# Values estimated by a neural network for known or invented materials

BaPaNbO6 in R3 was studied in ML-r2SCANh, where its static permittivity equals 21.